formula; space group; functional; shear modulus [GPa]
ordered Nb₃Ga₀.₂₅Al₀.₇₅; Pmmm, #47; ML-r²SCAN; 47.0
Zr₂GaPPt₅Rh₅; P3̄m1, #164; ML-r²SCAN; 79
La₄Bi₂Sb; I4̄2d, #122; ML-r²SCAN; 26.0
In₄Bi₃Sb; P4̄3m, #215; ML-r2SCAN+rVV10; 17.2
radium carbonate; Pbcm, #57; ML-r²SCAN; 22.2
SrLa7Cu4Se8S8; P1; ML-GGA-PBEsol; 27.6
Mo₂NpO₆; Cc, #9; ML-r²SCAN; 75
Rb₆H₄O; R3̄c, #167; ML-r2SCAN+rVV10; 7.1
BaFeNi₂; P2/m, #10; ML-r²SCAN; 23.0
Mg3AuIn6Te2; R-3; ML-r²SCAN; 12.1
Mn₃AlSi; Pm3̄m, #221; ML-r²SCAN; 65
Ag₆Al₇O₁₂; C2/m, #12; ML-r²SCAN; 67